According to ML-r2SCAN+rVV10, Ca (001) on NbO (110) (remark: this method failed a lab check) has an interfacial cleavage energy of 2.17 J m⁻².
At the ML-r2SCAN+U level, manganese tungsten oxide (MnWO₄) (space group C2/m) (remark: without LO-TO splitting) shows a top zone-centre optical mode of 981 cm-1.
According to ML-r²SCAN, Mg₉Ge₄O₁₇ (space group P4₂/ncm) has a ΔHf of -2.55 eV/atom.
At the ML-r2SCAN+rVV10 with HSE06 band edges level, S vacancy in CaMg2Hg3S6 (space group P2/m) (in the growth that favours it most) (remark: further charges may be stable) shows a ΔHf (EF = E_VBM + Eg/2) of 1.17 eV.
According to ML-r2SCAN+rVV10, Zr (0001) on C-terminated W₂C (110) (remark: this method failed a lab check) has an interfacial cleavage energy of 4.52 J m⁻².
According to ML-r2SCAN with HSE06 band edges, a Ti₃Au contact to AlGaN₂ (000-1) (remark: this method failed a lab check) has a ΦBn of 1.42 eV.
At the ML-r2SCAN+rVV10 level, Pb₃Ca₃Se₄S₂ (space group Immm) shows a hole mass of 0.286 mₑ.
At the ML-r2SCAN with HSE06 band edges level, Sb at the Li position (SbLi) in Li₇Cu(SO₄)₄·4H₂O (space group P1) (at the allowed chemical potentials that minimize its formation energy) (remark: further charges may be stable) shows a ΔHf (EF = E_VBM + Eg/2) of 3.70 eV.